Surrogate-model predictions

surrogate HSE06 run on cuprite Cu2O, interstitial C next to Na on the Cu sublattice finished: binding energy of the complex formed via Na_Cu(0) + C_i(+2) → Na_Cu–C_i(+2) = 0.5 eV
ML-HSE06 run on wurtzite AlN [P63mc], Ni atom occupying an Al site beside a Ca_Al substitution finished: binding energy (positive if they attract) (Fermi level at the valence band's top) = 0.26 eV
ML-predicted HSE06 run on corundum (Al2O3), Li_Al substitution beside Al in place of one O atom finished: Fermi-level-dependent binding energy at mid-gap = 3.13 eV
ML-HSE06 run on 4H-SiC, Ga occupying one C site and Li at an interstitial site side by side finished: binding energy (positive if they attract) (Ga_C(-1) + Li_i(+1) → Ga_C–Li_i(0)) = 1.01 eV
estimated HSE06 run on Si-I, Be_Si-V_Si complex finished: stabilization energy of the pair in Be_Si(-2) + v_Si(+1) → Be_Si–v_Si(-1) = 1.55 eV
ML-predicted HSE06 run on bulk 2H-MoS2, Fe on Mo's site next to I on S's site finished: E_B (neutral) = 0.03 eV
ML-HSE06 run on α-quartz SiO2, As on Si's site next to Sc on Si's site finished: Fermi-level-dependent binding energy at mid-gap = 1.41 eV
surrogate HSE06 run on cubic BAs, vacancy of B next to interstitial Fe finished: binding energy of the -2 complex = 2.34 eV
estimated HSE06 run on 2H-WSe2 [P63/mmc], Re at a site normally held by W with Ba substituting for W as its nearest neighbour finished: binding energy of the complex formed via Ba_W(-1) + Re_W(+1) → Ba_W–Re_W(0) = 0.74 eV
surrogate HSE06 run on anatase TiO2 [I41/amd], Mo on Ti's site next to a vacancy of O finished: binding energy (positive if they attract) (Mo_Ti(+2) + v_O(+2) → Mo_Ti–v_O(+4)) = -0.33 eV
ML-predicted HSE06 run on cubic BN, Cd on B's site next to Hf on B's site finished: binding energy (positive if they attract) (between neutral defects) = 4.73 eV
surrogate HSE06 run on β-Si3N4, one Zr atom in place of a host Si atom as a nearest neighbour of the O_i defect finished: charge-conserving binding energy for Zr_Si(0) + O_i(0) → Zr_Si–O_i(0) = 0.95 eV
ML-predicted HSE06 run on monoclinic ZrO2, Cu-on-Zr substitution with Mg on the Zr sublattice as its nearest neighbour finished: defect-pair binding energy for Cu_Zr(-2) + Mg_Zr(-2) → Cu_Zr–Mg_Zr(-4) = -0.29 eV
ML-predicted HSE06 run on zinc-blende GaAs, Li_i defect with As at a site normally held by Ga as its nearest neighbour finished: energy gain upon As_Ga(+2) + Li_i(+1) → As_Ga–Li_i(+3) = -0.71 eV
ML-HSE06 run on baddeleyite-type HfO2, extra, interstitial potassium atom beside a F_i interstitial finished: energy released by the reaction F_i(-1) + K_i(+1) → F_i–K_i(0) = 0.68 eV
estimated HSE06 run on Hf0.5Zr0.5O2 in hafnia's polar orthorhombic form, with Hf and Zr in alternate (001) planes, single La atom replacing Zr adjacent to the C_Hf substitutional defect finished: binding energy with pair and constituents neutral = 1.39 eV
estimated HSE06 run on β-Ga2O3, nearest-neighbor pair of a Ga atom at an interstitial site and a C_i interstitial finished: binding energy (positive if they attract) (C_i(+2) + Ga_i(+3) → C_i–Ga_i(+5)) = -1.49 eV
surrogate HSE06 run on alpha-GaN, Sr on the Ga sublattice in the first coordination shell of a single N interstitial finished: energy lowering upon pairing, Sr_Ga(-1) + N_i(0) → Sr_Ga–N_i(-1) = 0.33 eV
ML-estimated HSE06 run on diamond, extra Cu atom between lattice sites directly beside Si on the C sublattice finished: stabilization energy of the pair in Si_C(0) + Cu_i(-1) → Si_C–Cu_i(-1) = 0.58 eV
surrogate HSE06 run on bixbyite Sc2O3, C on the Sc sublattice paired with a single Cr interstitial at nearest-neighbour distance finished: energy gain upon C_Sc(-1) + Cr_i(+1) → C_Sc–Cr_i(0) = 2.74 eV
ML-estimated HSE06 run on rutile SnO2, complex of interstitial iron and a Li_i interstitial finished: binding energy evaluated at the conduction band's bottom = 0.23 eV
estimated HSE06 run on CuAu-I ordered InGaAs2 [P-4m2], interstitial hydrogen paired with a sodium interstitial, an ordered alloy finished: binding energy (positive if they attract) (Fermi level at mid-gap) = -0.23 eV
estimated HSE06 run on hexagonal La2O3, first-neighbour pair formed by Y substituting for La and C on the O sublattice finished: defect-pair binding energy for C_O(0) + Y_La(0) → C_O–Y_La(0) = 0.38 eV
ML-HSE06 run on α-quartz GeO2, complex of substitutional F on the O sublattice and substitutional Mo on the Ge sublattice finished: binding energy, neutral complex from neutral partners = 1.26 eV
surrogate HSE06 run on cubic GaP, Mg substituting for Ga next to Sr substituting for Ga finished: charge-neutral pair binding energy = 0.53 eV